Estimates, from a fitted model

ML-estimated highest Raman-active frequency [cm⁻¹]
Ca0.95Eu0.05B6: 1315
NaAu(CN)2: 2203
HgN2O6: 1544
Ba3SrTa1.5Nb0.5O9: 859
Zr4NiIn: 232
K4Si4GeO12: 1091
Li3MnO3: 706
Be9As7P: 599